Estimates, from a fitted model

Each compound, then its ML-estimated lattice constant a [Å]
Ho1 Li1 S2 (R-3m): 3.967
Er1 O8 V2 Y1 (I41/amd): 7.17
Ce0.72La0.28CrGe3 (P63/mmc): 7.02
B1 Mg1 O3 Rb1 (P213): 6.90
B2 Eu2 Ir5 Ti1 (P4/mbm): 8.04
K1 Se2 Y1 (R-3m): 4.179
Sr2HoSbO6 (Fm-3m): 7.50
Co5 Sb1 (P6/mmm): 4.719
Be1 Cd2 Hg2 Se5 (I-4m2): 4.609
BaNi2S4 (Fd-3m): 9.49
Ge1 Ta1 Tm1 (P4/nmm): 4.018
Ca1 Mn1 Ni2 (Pm-3m): 5.123
Au1 Dy1 Si1 (P-62m): 4.569
B3 Ca4 I1 Mn3 O15 (P63): 10.64
RuTlZr3S9 (P-6c2): 7.86
Al1 Cr1 F6 (R-3): 5.087
Fe2.36Ru0.64O4 (Fd-3m): 7.63
CeZn2.9Ca0.1P3 (P63/mmc): 4.277
Nb4.77Ir3.84Au0.16 (I4/m): 8.49
CuRh0.97Mn0.03O2 (R-3m): 3.103
O12 Pr6 S1 (R-3): 9.99
Li2Fe12P7 (P-6): 8.77
CsCa0.99Tm0.01Cl1.8I1.2 (Pm-3m): 5.318
Os2 P2 Yb1 (I4/mmm): 4.008
CaGdO2 (R-3m): 3.748
B4.222C0.7Rh0.3 (R-3m): 6.54
TaAuPd6 (P4/mmm): 3.854
Ho1 P1 Pt1 (P-6m2): 4.190
La4 Pt3 (I-43d): 10.43
Ba17 Ir4 La16 O57 Zn8 (I4/m): 9.70
LaFe1.44Ni0.36As2 (I4/mmm): 4.081
As7 Si4 Sr1 Y1 (P63mc): 8.43